# Approximate values from a learned model for possibly hypothetical materials (not first-principles results)

According to ML-r²SCAN+U, Mg2ScMoO6 (P1, triclinic) (300 K) has a lattice thermal diffusivity of 2.56 mm²/s.

According to ML-r²SCAN+U, Mn2TiTcO6 (Pc, monoclinic) (300 K) has a lattice thermal diffusivity of 1.35 mm²/s.

According to ML-DFT (r2SCAN), MgZnS2 (P-4m2) (at 300 K) has a lattice thermal diffusivity of 10.6 mm²/s.

According to ML-DFT (r2SCAN), Gd12Ta3AsO28 (C2/m, monoclinic) (300 K) has a lattice thermal diffusivity of 1.68 mm²/s.

At the ML-DFT (r2SCAN) level, Ba2VO4Cl (Pbcm, orthorhombic) (300 K) shows a lattice thermal diffusivity of 0.84 mm²/s.

According to ML-r²SCAN+rVV10, CsAuSnTe3 (C2/m, monoclinic) (300 K) has a lattice thermal diffusivity of 0.344 mm²/s.

According to ML-DFT (r2SCAN), Li3SbO3 (P213, cubic) (300 K) has a lattice thermal diffusivity of 0.85 mm²/s.

According to ML-r²SCAN+rVV10, Cs2Zn2HgSb4S10 (I-42m, tetragonal) (300 K) has a lattice thermal diffusivity of 0.357 mm²/s.